Estimates for ideal, clean interfaces

{"formula": "orthorhombic MgB4(101)/TiO2(100) (P42/mnm) interface", "xc": "ML-r2SCAN+rVV10", "interfacial work of separation [J/m^2]": 1.77}
{"formula": "tetragonal Ta3B2(111)/orthorhombic Sn2S3(001) interface", "xc": "ML-r2SCAN+rVV10", "remark": "this method failed a lab check: work of separation", "interfacial work of separation [J/m^2]": 2.68}